Si$_{0.6}$P$_{0.4}$O$_{1.6}$N$_{0.4}$/InGaAs$_{2}$ / ML-r2SCAN with hybrid band edges (remark: a learned potential made the glass; this method failed a lab check) / conduction-band offset ΔE$_{c}$ (barrier for electrons): 4.5 eV